Machine-learning estimates, not calculations

| Compound | Method | Remark | Result |
|---|---|---|---|
| film of cubic TmAu (110) on cubic aluminum (110) | surrogate r2SCAN+rVV10 | - | ideal work of separation (W_sep) 2.3 J/m^2 |
| film of cubic neodymium hexaboride (111) on monoclinic ScAl₃N₄ (010) [wurtzite (11-20)] | surrogate r2SCAN+rVV10 | this method failed a lab check: work of separation | ideal work of separation (W_sep) 1.8 J/m^2 |
| film of tungsten (110) [Im3̄m] on cubic Pd₁₃Te₃ (111) | surrogate r2SCAN+rVV10 | - | ideal work of separation (W_sep) 4.3 J/m^2 |
| lead (111) coating on SrO-terminated strontium titanate (001) | surrogate r2SCAN+rVV10 | this method failed a lab check: a work of adhesion's change between two substrates | separation work 0.5 J/m^2 |
| film of cubic palladium (100) on cubic V₃Ge (110) | surrogate r2SCAN+rVV10 | - | ideal work of separation (W_sep) 5.3 J/m^2 |
| Fd-3m Bi2Ru2O7(100) on Im-3m Mo(100) | surrogate r2SCAN+rVV10 | - | ideal work of separation (W_sep) 3.9 J/m^2 |
| film of hexagonal titanium aluminum carbide 312 (0001) on cubic scandium antimonide (100) | surrogate r2SCAN+rVV10 | - | ideal work of separation (W_sep) 2.7 J/m^2 |
| film of tetragonal Pt₃Ge (101) on cubic gold (100) | surrogate r2SCAN+rVV10 | - | ideal work of separation (W_sep) 2.8 J/m^2 |